Estimates, from a fitted model

For each compound: ML-estimated band gap E_g [eV]; ML-estimated bulk modulus K [GPa]; ML-estimated formation enthalpy [eV/atom]; ML-estimated volume per atom [Å^3]
Cd0.8Ba0.5S0.5Se0.2 is 1.77 42.2 -1.28 27.5
NaLi2BiS3 is 1.91 29.5 -1.03 20.9
BaHfP2O8 is 6.51 61 -3.21 14.45
cubic Ga0.2In0.8Sb (F-43m) is 0.24 48.8 -0.15 32.9
Ba3Ag2Sn1.88Ge0.12S8 is 2.30 42.6 -1.28 25.9
Ba2Ta0.8ScNb0.2O6 is 4.08 161 -3.54 13.93
Ba2LaGaTe5 is 1.15 32.3 -1.51 35.6
AlO2H6SF0.7Cl2.3 is 6.12 14.6 -1.28 14.09
YSBiO2 is 1.61 85 -2.27 18.01
Cs3Sb1.43Bi0.57Cl9 is 2.81 14.3 -1.59 33.3
Yb4Zr3O12 is 4.16 175 -3.79 12.50
Rb2BaNb2S11 is 2.08 19.8 -1.12 26.7
monoclinic Nb2AsCu3S11 (Cc) is 1.56 33.8 -0.56 21.2
Nd3Er2Cd9P11 is 0.87 67 -0.77 22.9
Pb0.9Sr0.1O1.968 is 1.87 135 -1.11 13.96
Ba2.67La0.82Sn0.18Sb2.33Se8 is 1.15 37.4 -1.34 30.2